Machine-learning estimates, not calculations

HfSiO4 [I41/amd], Be_Hf substitutional defect adjacent to Al on the Hf sublattice | estimated HSE06 | charge-neutral pair binding energy: 1.26 eV
HfO2 [Pca21], nearest-neighbour configuration of Li on the Hf sublattice and an interstitial Cr atom | ML-predicted HSE06 | binding energy (positive if they attract) (Li_Hf(-3) + Cr_i(+3) → Li_Hf–Cr_i(0)): 3.47 eV
cuprite (Cu2O), substitutional Ge on the Cu site next to interstitial vanadium | surrogate HSE06 | binding energy (positive if they attract) (Ge_Cu(0) + vanadium_i(+1) → Ge_Cu–vanadium_i(+1)): 1.32 eV
wurtzite ZnO, interstitial Li next to interstitial Li | surrogate HSE06 | binding energy (Fermi level at the valence band's top): -0.32 eV
wurtzite GaN, extra, interstitial Mn atom beside B on the Ga site | surrogate HSE06 | binding energy (positive if they attract) (B_Ga(0) + Mn_i(+3) → B_Ga–Mn_i(+3)): 1.45 eV
diamond-cubic Ge [Fd-3m], one Mn atom in place of a host Ge atom adjacent to the Pt_Ge substitutional defect | estimated HSE06 | energy lowering upon pairing, Mn_Ge(0) + Pt_Ge(0) → Mn_Ge–Pt_Ge(0): 0.86 eV
zinc-blende GaP [F-43m], Hf on Ga's site next to interstitial F | surrogate HSE06 | binding energy for all-neutral constituents: 2.79 eV
zinc-blende ZnS, nearest-neighbor pair of a fluorine interstitial and lanthanum on the zinc site | ML-predicted HSE06 | energy released by the reaction La_Zn(+1) + F_i(0) → La_Zn–F_i(+1): 0.45 eV
diamond, first-neighbour pair formed by Bi occupying one C site and an interstitial Cr atom | ML-HSE06 | binding energy of the complex formed via Bi_C(-1) + Cr_i(+1) → Bi_C–Cr_i(0): 2.95 eV
diamond cubic Si [Fd-3m], interstitial Mn next to interstitial N | ML-predicted HSE06 | stabilization energy of the pair in Mn_i(+1) + N_i(-1) → Mn_i–N_i(0): 2.37 eV
crystalline InGaZnO4, with Ga and Zn ordered in rows, Al at a Ga site paired with substitutional Mg on the In sublattice | surrogate HSE06 | complex binding energy with E_F at the valence band's top: 0.03 eV
tetragonal SrTiO3, nearest-neighbour configuration of Na at a site normally held by Sr and Cl substituting for O | ML-predicted HSE06 | fixed-charge binding energy for Cl_O(+1) + Na_Sr(-1) → Cl_O–Na_Sr(0): 0.13 eV
sapphire (Al2O3), As substituting for O directly beside one H atom in an interstitial position | ML-HSE06 | binding energy when E_F lies at the valence band's top: -1.37 eV
C-type Sc2O3, Si-on-Sc substitution immediately neighbouring the Cd-on-Sc substitution | ML-estimated HSE06 | binding energy of the complex formed via Cd_Sc(-1) + Si_Sc(-1) → Cd_Sc–Si_Sc(-2): 0.07 eV
litharge-type SnO, substitutional Ge on the Sn sublattice next to Mn on the Sn site | ML-HSE06 | equilibrium binding energy at the valence band's top: 0.04 eV
bulk 2H-WSe2, Cl_Se-Na_W complex | ML-HSE06 | binding energy (positive if they attract) (Fermi level at the conduction band's bottom): 1.95 eV
zinc-blende BAs, first-neighbour pair formed by the Te_As substitutional defect and a vacant As site | surrogate HSE06 | energy released by the reaction Te_As(+1) + v_As(+1) → Te_As–v_As(+2): -0.19 eV
orthorhombic Si2N2O, Zn in place of one Si atom beside Sr in place of one Si atom | ML-estimated HSE06 | pair binding energy (Sr_Si(+2) + Zn_Si(0) → Sr_Si–Zn_Si(+2)): 1.36 eV
h-BN [P63/mmc], Zn replacing a B atom next to a vacant B site | ML-predicted HSE06 | association energy for Zn_B(0) + v_B(0) → Zn_B–v_B(0): 3.06 eV
wurtzite AlN [P63mc], complex of a Ca_Al substitution and Fe on the Al site | ML-HSE06 | fixed-charge binding energy (q = -1): 0.16 eV
bixbyite Y2O3, nearest-neighbour pair of a single Mo atom replacing Y and F at a site normally held by O | surrogate HSE06 | binding energy (positive if they attract) (F_O(-1) + Mo_Y(-1) → F_O–Mo_Y(-2)): 0.77 eV
rock-salt MgO, Ni atom occupying a Mg site beside Al at a Mg site | estimated HSE06 | neutral binding energy: 1.73 eV
4H-SiC [P63mc], germanium replacing a carbon atom paired with antimony substituting for carbon | surrogate HSE06 | neutral complex dissociation energy: -0.28 eV
zinc-blende CdTe, vacancy on the Te site paired with interstitial Cd | ML-predicted HSE06 | Fermi-level-dependent binding energy at the conduction band's bottom: 1.21 eV